Values estimated by a neural network (not first-principles results):

[ML-r²SCAN+rVV10] Ra2CuO2Cl (R-3m, No. 166): bulk modulus K = 45.5 GPa
[ML-r2SCAN meta-GGA] amorphous Hf0.51Ti0.28Mg0.21O1.79 (remark: a learned potential made the glass): total dielectric constant (electronic + ionic) = 20.1